Compound; Method; Remark; Unrelaxed work of separation [J/m²]
Pd3Al/ZrO2 stack, with 2 interfacial O atoms per nm²; ML-DFT-r2SCAN; a learned potential made the glass; 2.5
crystalline AlN/ZrO2 stack; ML-DFT-r2SCAN; a learned potential made the glass; 3.1
Re3Pd/ZrO2 stack, with 7 interfacial O atoms per nm²; ML-DFT-r2SCAN; a learned potential made the glass; 2.3
crystalline Rh on amorphous Al2O3 with 2 O/nm² between them; ML-DFT-r2SCAN; a learned potential made the glass; 1.4
AlPd on amorphous HfSiO4; ML-DFT-r2SCAN; a learned potential made the glass; 0.9
Ta3Rh on amorphous ZrO2; ML-DFT-r2SCAN; a learned potential made the glass; 3.5
largely disordered NiAl/Al2O3 stack, with 7 interfacial O atoms per nm²; ML-DFT-r2SCAN; a learned potential made the glass; 3.3
Zr3Pd/Al2O3 stack, with 4.5 interfacial O atoms per nm²; ML-DFT-r2SCAN; a learned potential made the glass; 3.1